Ca1 Mg1 Se2 [Cmc21, #36] / ML-hybrid DFT (HSE06) / estimated band gap: 3.23 eV
Ge3 Mg1 Te4(110) slab [P4/mmm, #123] / ML-r2SCAN+rVV10 / surface energy: 0.37 J/m²